Surrogate-model predictions

monoclinic ZrO2 [P21/c], Ti on Zr's site next to interstitial Na
functional: surrogate HSE06 hybrid DFT
pairing energy (energy released on pairing) for Fermi level at the host's own trapped hole's level: 0.22 eV

monoclinic hafnium(IV) oxide [P2<sub>1</sub>/c, no. 14], Mn–Zr defect pair (Mn<sub>i</sub>–Zr<sub>Hf</sub>)
functional: ML-HSE06 hybrid DFT
pairing energy (energy released on pairing) for Zr<sub>Hf</sub>[0] + Mn<sub>i</sub>[3+] -> (Zr<sub>Hf</sub>-Mn<sub>i</sub>)[3+]: 0.1 eV